Surrogate-model predictions

With surrogate r2SCAN+rVV10, we obtain for AlInAs<sub>2</sub>(112) [zincblende (110)] on KF(100) a work of interfacial separation of 0.3 J m⁻².

With surrogate r2SCAN+rVV10, we obtain for the AgMg(110)/TiAl-terminated Ti<sub>3</sub>AlC(001) interface (remark: this method has passed no lab check, and failed one on pairs that react) a work of separation (WoS) of 2.1 J m⁻².

Calculations on the Ca(111)/ε-TaN-type TaN(10−11) interface with surrogate r2SCAN+rVV10 (remark: this method has passed no lab check, and failed one on pairs that react) yield a work of separation (WoS) of 2.3 J m⁻².

With surrogate r2SCAN+rVV10, we obtain for AlB2-type YSi<sub>2</sub>(10-11) on MgI<sub>2</sub>(0001) (remark: this method failed a lab check: work of separation) a work of interfacial separation of 0.2 J m⁻².

Calculations on the Ni(111)/layered boron nitride-type BN(0001) interface with surrogate r2SCAN+rVV10 (remark: this method failed its lab check) yield a work of separation (WoS) of 0.4 J m⁻².

With surrogate r2SCAN+rVV10, we obtain for Hf(0001) on PbBr<sub>2</sub>(001) (remark: this method failed a lab check: work of separation) a work of interfacial separation of 1.8 J m⁻².

With surrogate r2SCAN+rVV10, we obtain for the Li(110)/Sc-terminated ScB<sub>2</sub>(11−21) interface (remark: this method has passed no lab check, and failed one on pairs that react) a work of separation (WoS) of 1.5 J m⁻².

With surrogate r2SCAN+rVV10, we obtain for Ti<sub>2</sub>AlN(10-10) on HfH<sub>2</sub>(112) a work of interfacial separation of 1.7 J m⁻².

Calculations on P-3m1 Ti2O(01-11) on Imm2 Cu2GeTe3(010) with surrogate r2SCAN+rVV10 yield a work of interfacial separation of 1.7 J m⁻².

With surrogate r2SCAN+rVV10, we obtain for hexagonal NbN(10-11) on NaCl(100) (remark: this method failed a lab check: work of separation) a work of interfacial separation of 1 J m⁻².

With surrogate r2SCAN+rVV10, we obtain for Pm-3m YZn(110) on R-3c AlF3(11-20) (remark: this method failed a lab check: work of separation) a work of interfacial separation of 1.4 J m⁻².

With surrogate r2SCAN+rVV10, we obtain for TaSb<sub>2</sub>(10-1) on Ta<sub>2</sub>N(11-2-1) a work of interfacial separation of 2.2 J m⁻².

With surrogate r2SCAN+rVV10, we obtain for NdAlO<sub>3</sub>(11-20) on Te(10-10) a work of interfacial separation of 0.4 J m⁻².

With surrogate r2SCAN+rVV10, we obtain for I4/mcm Mo5Si3(100) on Im-3m Na(100) a work of interfacial separation of 1.4 J m⁻².

With surrogate r2SCAN+rVV10, we obtain for VN(100) on TiIr<sub>3</sub>(111) a work of interfacial separation of 2.8 J m⁻².

Calculations on P-6m2 MoP(10-11) on I4/mmm CaO2(001) with surrogate r2SCAN+rVV10 (remark: this method failed a lab check: work of separation) yield a work of interfacial separation of 4.3 J m⁻².

With surrogate r2SCAN+rVV10, we obtain for Al(111) on La<sub>10</sub>Si<sub>8</sub>O<sub>3</sub>(10-10) a work of interfacial separation of 1.8 J m⁻².

Calculations on tetragonal MoO<sub>2</sub>(100) on NiGe(001) with surrogate r2SCAN+rVV10 yield a work of interfacial separation of 1 J m⁻².

Calculations on P-6m2 TaN(10-10) on Ia-3 Dy2O3(110) with surrogate r2SCAN+rVV10 (remark: this method failed a lab check: work of separation) yield a work of interfacial separation of 1.5 J m⁻².

Calculations on Sr(0001) on CaMoO<sub>4</sub>(001) with surrogate r2SCAN+rVV10 (remark: this method failed a lab check: work of separation) yield a work of interfacial separation of 1 J m⁻².

With surrogate r2SCAN+rVV10, we obtain for Ba<sub>2</sub>PdF<sub>6</sub>(100) on monoclinic BiVO<sub>4</sub>(11-1) a work of interfacial separation of 0.7 J m⁻².

Calculations on cubic La(111) on ZnO(10-10) with surrogate r2SCAN+rVV10 (remark: this method failed a lab check: work of separation) yield a work of interfacial separation of 2.3 J m⁻².

With surrogate r2SCAN+rVV10, we obtain for HfTe<sub>3</sub>(001) on Ti<sub>8</sub>Se<sub>3</sub>(001) a work of interfacial separation of 1.7 J m⁻².

Calculations on PdCoO<sub>2</sub>(01-12) on K<sub>2</sub>PtS<sub>2</sub>(011) with surrogate r2SCAN+rVV10 (remark: this method failed a lab check: work of separation) yield a work of interfacial separation of 0.8 J m⁻².

With surrogate r2SCAN+rVV10, we obtain for Pd<sub>2</sub>B(010) on MgSe<sub>2</sub>(110) (remark: this method failed a lab check: work of separation) a work of interfacial separation of 1.6 J m⁻².

With surrogate r2SCAN+rVV10, we obtain for Sr<sub>3</sub>V<sub>2</sub>O<sub>8</sub>(0001) on Te<sub>2</sub>O<sub>5</sub>(10-1) a work of interfacial separation of 0.7 J m⁻².

With surrogate r2SCAN+rVV10, we obtain for Nb<sub>5</sub>Te<sub>4</sub>(110) on Pt<sub>3</sub>Si(11-1) a work of interfacial separation of 1.7 J m⁻².

Calculations on ZnSb(010) on InOF(101) with surrogate r2SCAN+rVV10 yield a work of interfacial separation of 1.1 J m⁻².

With surrogate r2SCAN+rVV10, we obtain for SrNbO<sub>3</sub>(010) on LaMg<sub>2</sub>(100) a work of interfacial separation of 1.9 J m⁻².

Calculations on LaS(100) on RbCl(100) with surrogate r2SCAN+rVV10 (remark: this method failed a lab check: work of separation) yield a work of interfacial separation of 0.3 J m⁻².

Calculations on SmRh(110) on MgBr<sub>2</sub>(0001) with surrogate r2SCAN+rVV10 (remark: this method failed a lab check: work of separation) yield a work of interfacial separation of 0.4 J m⁻².

With surrogate r2SCAN+rVV10, we obtain for I4/mmm In(110) on Fd-3m YNi2(110) a work of interfacial separation of 2.6 J m⁻².